Estimates for ideal, clean interfaces

Compound	Functional	Remark	Interfacial work of separation [J/m²]
spinel MgSc$_2$S$_4$(110) grown on orthorhombic perovskite NaMgF$_3$(001)	ML-predicted r2SCAN+rVV10	-	0.74
cubic MgPd(100) grown on rhombohedral Ba$_2$PCl(10$\bar{1}$4)	ML-predicted r2SCAN+rVV10	this method failed a lab check: work of separation	1.65
orthorhombic TiGe$_2$(111) grown on cubic BaTe(100)	ML-predicted r2SCAN+rVV10	this method failed a lab check: work of separation	0.55
bcc W(111) grown on bcc Na(110)	ML-predicted r2SCAN+rVV10	-	1.47
film of C15 MgCu2 (100) on cubic cesium hexachloroplatinate (100)	ML-predicted r2SCAN+rVV10	this method failed a lab check: work of separation	0.3
P6/mmm NbB2(10-11) on Fm-3m LaS(100)	ML-predicted r2SCAN+rVV10	-	1.92
monoclinic TaSe$_3$(001) grown on orthorhombic Cu$_2$GeTe$_3$(121)	ML-predicted r2SCAN+rVV10	-	0.49
hexagonal Zr(10$\bar{1}$0) grown on B2 TbMg(111)	ML-predicted r2SCAN+rVV10	-	2.39
hexagonal SrP(10$\bar{1}$0) grown on cubic BaZrO$_3$(110)	ML-predicted r2SCAN+rVV10	-	1.14
Pm-3m TiRe(110) on Cmcm TiSi2(021)	ML-predicted r2SCAN+rVV10	-	4.37
C2/c Cu6Sn5(100) on Fm-3m Ca(100)	ML-predicted r2SCAN+rVV10	-	1.85
P6/mmm LaCu2(10-10) on R-3m SrUO4(01-12)	ML-predicted r2SCAN+rVV10	this method failed a lab check: work of separation	2.06
I4/m Ga2Te5(101) on P-3m1 Sm2O2Se(01-11)	ML-predicted r2SCAN+rVV10	-	0.37
rock-salt ErAs(100) grown on cubic RbI(100)	ML-predicted r2SCAN+rVV10	this method failed a lab check: work of separation	0.32
B$_2$O$_3$(01$\bar{1}$1) (trigonal boria structure)–Ir(001) interface	ML-predicted r2SCAN+rVV10	this method failed a lab check: a work of adhesion's change between two substrates	0.48
rhombohedral InF$_3$(01$\bar{1}$2) grown on orthorhombic BaI$_2$(001)	ML-predicted r2SCAN+rVV10	-	0.68